Estimates, from a fitted model

Columns: ML-estimated band gap energy [electronvolts]; ML-estimated energy of formation [eV/atom]; ML-estimated atomic volume [Å³/atom]; ML-estimated Debye θ [K]; ML-estimated volume modulus [GPa]
F1 O10 Si3 Yb3 4.25, -3.5, 12.2, 480, 149
K1 Sb1 Te2 0.50, -0.56, 35, 160, 24.1
Bi1 Ir2 Rb1 S6 0.96, -0.58, 22, 200, 46.9
SnH5CI2.06Br0.94N2 1.80, -0.33, 19.9, 150, 10.2
ZnCr2Se0.04S3.96 1.69, -1.0, 17.8, 370, 95
La2 Se5 Sn1 0.77, -1.6, 26, 240, 66
Bi1.92Cu0.08Ga4O9 2.74, -1.9, 12.7, 390, 101
Cs1 Sc1 Se2 (space group P2_1/c, no. 14) 2.32, -1.8, 30, 220, 38.2
Ge2 La1 Li1 O6 5.21, -2.6, 12.8, 430, 99
Ba2Be0.7Sr0.3TeS6 (space group P2_1/c, no. 14) 2.30, -1.4, 26, 230, 34.1
Sm0.08Lu1.92O3 5.61, -3.9, 14.2, 390, 155
As1 N1 O1 3.57, -0.47, 14.9, 340, 39.4
Sn0.28Te0.18Pb0.82Se0.72 0.20, -0.42, 29, 170, 45.0
Be2 O7 Os2 0.52, -1.8, 9.6, 580, 211
Cr1 Ge1 Se3 0.99, -0.54, 22, 230, 41.0
La1 Lu1 S3 2.27, -2.4, 24, 270, 77
Fe0.92O0.8Se0.2 (space group Fm-3m, no. 225) 1.05, -1.2, 11.7, 370, 127
YAgTeSe 1.44, -1.2, 27, 200, 48.6
Bi1 Cu1 Rb2 S3 1.29, -0.8, 28, 180, 23.2
Ag2ZnSnO4 2.03, -1.2, 14.1, 250, 111
Al0.93As0.56In0.07Sb0.44 1.63, -0.41, 26, 320, 65
FeGeN2 1.58, -0.19, 11.3, 560, 184
Tb6Mg0.8Ba0.2Si2Se14 2.04, -1.7, 24, 240, 60
Ge5 K2 S14 Tl2 2.68, -0.63, 25, 210, 22.0
In1 Nd1 Te3 0.71, -1.1, 32, 180, 41.9
SnS1.9Se0.1 2.06, -0.52, 23, 230, 30.7
Ag1 In1 Se3 Sr1 (space group F-43m, no. 216) 1.78, -1.1, 26, 200, 45.0
Rb0.25K0.75Cl (space group Fm-3m, no. 225) 8.22, -2.3, 32, 210, 17.7
SnH22Br6C16Cl2N2 2.54, -0.19, 13.5, 190, 10.2
K3.2Ag4.8GeSe6 (space group Pmn21) 1.59, -0.62, 26, 170, 30.4
Ag1 As1 Mg1 O4 (space group Cmcm, no. 63) 3.45, -1.8, 12.4, 390, 90
Br4 Te1 2.41, -0.39, 35, 110, 10.4